Surrogate-model predictions

When a defect pair of an yttrium atom occupying a gallium lattice site and a zinc atom occupying a gallium lattice site in monoclinic Ga2O3 is calculated with ML-estimated HSE06, the pairing energy for Y_Ga (q = 0) + Zn_Ga (q = +1) ⇌ (Y_Ga-Zn_Ga) (q = +1) (positive means attraction) is 0.1 eV. When a defect pair of a fluorine atom occupying a phosphorus lattice site and copper at an interstitial site in ZB InP is calculated with ML-HSE06, the pairing energy for F_P (q = 0) + Cu_i (q = +1) ⇌ (F_P-Cu_i) (q = +1) (positive means attraction) is 0.6 eV. When a defect pair of an arsenic atom occupying a nitrogen lattice site and a hafnium atom occupying a silicon lattice site in β-Si3N4 is calculated with ML-HSE06, the pairing energy for As_N (q = 0) + Hf_Si (q = -1) ⇌ (As_N-Hf_Si) (q = -1) (positive means attraction) is 0.33 eV. When a defect pair of an aluminum atom occupying a silicon lattice site and a niobium atom occupying a hafnium lattice site in zircon-type HfSiO4 is calculated with surrogate HSE06, the pairing energy for p-type limit, EF = Ev (positive means attraction) is 0 eV.